Q: What does ML-r2SCAN+rVV10 give for HfTl2At2Cl2F2 in C2/m, no. 12?
A: The hole mass is 0.70 mₑ.

Task: estimate the ML-r²SCAN result for Nb3CdPbO6F7 in P4/mmm, no. 123.
Answer: hole mass 1.16 mₑ

Q: What does ML-r²SCAN give for BaCa7W8S4O28 in P-4, no. 81?
A: The hole mass is 10.5 mₑ.

Q: What does ML-HSE06 with spin-orbit coupling where it matters, averaged at 300 K, over all directions give for Li9MgIn3Se10 in P3m1?
A: The direction-averaged hole mass from HSE06 is 1.20 mₑ.

Q: What does ML-r2SCAN+rVV10, averaged at 300 K give for ZrH2Se6O17 in Cc, no. 9?
A: The average hole effective mass is 7.7 mₑ.

Q: What does ML-r²SCAN give for MgCdCo4S8 in F-43m, no. 216?
A: The hole mass is 4.2 mₑ.

Q: What does ML-r²SCAN give for SrMg2O3 in C2/m, no. 12?
A: The hole mass is 1.76 mₑ.

Q: What does ML-r2SCAN+rVV10 give for CuH31C25N4O7 in P-1, no. 2?
A: The hole mass is 17.1 mₑ.

Q: What does ML-r2SCAN+rVV10 give for TlPbKCl6 in P312, no. 149?
A: The hole mass is 5.9 mₑ.

Q: What does ML-r²SCAN give for K3Ca2Tl3F10 in P-1, no. 2?
A: The hole mass is 4.7 mₑ.

Q: What does ML-r²SCAN give for Sn2BP in I-42d, no. 122?
A: The hole mass is 0.286 mₑ.

Task: estimate the ML-r2SCAN+rVV10 result for K3LiNp2Se6 in C2/m, no. 12.
Answer: hole mass 9.1 mₑ